Rough figures, taken from calculations and perturbed at random

approximate HSE06 run on zinc-blende GaAs [F-43m], single B atom replacing Ga in the first coordination shell of one O atom in place of a host As atom (remark: B_Ga–O_As(-3) has rearranged away from the named sites; the host may rearrange around O_As(-1)) finished: fixed-charge binding energy for B_Ga(0) + O_As(-1) + 2 e⁻ → B_Ga–O_As(-3) = 1.2 eV